These calculated values have been blurred a little, so none is exact

Task: estimate the approximate HSE06 result for a complex of a Zr_Hf substitution and a missing O atom in polar orthorhombic HfO2.
Answer: binding energy of the -1 complex 0.2 eV